* Sn(100) on top of Si-terminated Ti3SiC2(0001): ML-r2SCAN+rVV10 (remark: this method failed a lab check) reversible work per unit area to separate the interface into two free surfaces 1.50 J m-2
* Sc(0001) on top of Y-terminated YB2(11−21): ML-r2SCAN+rVV10 (remark: this method failed a lab check) reversible work per unit area to separate the interface into two free surfaces 2.51 J m-2
* Rh(001) on top of Ta-terminated Ta2N(10−11): ML-r2SCAN+rVV10 (remark: this method failed a lab check) reversible work per unit area to separate the interface into two free surfaces 5.95 J m-2
* Al3Sc(111) on top of KCl(001): ML-r2SCAN+rVV10 (remark: this method failed a lab check) reversible work per unit area to separate the interface into two free surfaces 0.31 J m-2